Values estimated by a neural network for known or invented materials (not calculations):

When GaAg3GeO5 (P-1) is calculated with ML-DFT (r2SCAN), the estimated band gap is 0.5 eV.

We ran ML-r2SCAN+rVV10 with HSE06 band edges on monolayer PtSe2 on Au(100) (remark: this method failed a lab check) and found that its ΦBn is 0.9 eV.

We ran ML-DFT (r2SCAN) on Co6VTaLaSr (P-6m2) and found that its plasma frequency is 2.0 eV.

When NbH2 in contact with AlN(000-1) is calculated with ML-DFT (r2SCAN), the specific interface energy γi is 1.3 J m⁻².

We ran ML-G0W0 with spin-orbit coupling on WPb15S48 (P1) and found that its estimated band gap is 1.3 eV.

When Rh2InLa2 (P4/mbm) is calculated with ML-DFT (r2SCAN), the K0 is 82 GPa.

We ran ML-DFT (r2SCAN) on Na2Cu3As5Pb2O18 (P2_1/m) and found that its average electron effective mass is 11 m_0.

When a single Al ↔ V site swap in Al2Pt9V (P4/mmm) (charge: 0) is calculated with ML-DFT (r2SCAN), the energy required to interchange two atoms on nearby lattice sites is 0.1 eV.

We ran ML-r2SCAN with hybrid band edges on a-Hf0.8Ga0.2O1.63N0.18 deposited on ML WS2 (remark: a learned potential made the glass; this method failed a lab check) and found that its conduction band discontinuity (insulator relative to the semiconductor) is 1.7 eV.

When RbHf2As3O12 (R3m) is calculated with ML-DFT (r2SCAN), the K0 is 90 GPa.

We ran ML-r2SCAN with hybrid band edges on a-Ca0.7Ga0.3O0.99N0.11 deposited on Si (remark: a learned potential made the glass; this method failed a lab check) and found that its conduction band discontinuity (insulator relative to the semiconductor) is 0.8 eV.

We ran ML-r2SCAN+rVV10 on WHfZnO6(010) (Pbcn) and found that its ionization potential is 7.6 eV.

We ran ML-r2SCANh on Bi4Li2O11 (C2/m) and found that its formation energy is -1.1 eV per atom.

When InAsTe2(10-11) (R-3m) is calculated with ML-r2SCAN+rVV10, the work function is 4.5 eV.

We ran ML-DFT (r2SCAN) on Pt4Sn2In4Y (Immm) and found that its formation energy is -0.7 eV per atom.

When ML GaTe/VN(100) is calculated with ML-r2SCAN+rVV10, the unrelaxed W_sep is 0.4 J m⁻².

When Sb(0001)/MgCO3(10−14) (calcite type) is calculated with ML-r2SCAN+rVV10 (remark: this method failed a lab check), the work of separation is 0.2 J m⁻².

When CrNbTiLiSO10 (P4_2nm) is calculated with ML-r2SCAN+U, the average electron effective mass is 3 m_0.

We ran ML-r2SCAN and r2SCAN+rVV10 on ordered Sr0.5Ba0.5Se0.5S0.5 (R3m) and found that its electronic dielectric constant is 4.6.

When amorphous Hf72Zr22Al6 oxide is calculated with ML-DFT (r2SCAN) (remark: a learned potential made the glass), the ε(0) is 20.

When the (101) surface of SiC4N4H10 (C2/c) is calculated with ML-DFT (r2SCAN), the ionization potential is 6.0 eV.

When Ag2CaSiSe4 (I222) is calculated with ML-r2SCAN+rVV10, the estimated band gap is 0.3 eV.

We ran ML-hybrid DFT (HSE06) on IrSnS4 (P2/m) and found that its estimated band gap is 0.0 eV.

We ran ML-r2SCAN+rVV10 on In3Co2Sb15S30 (P21/m) and found that its K0 is 31 GPa.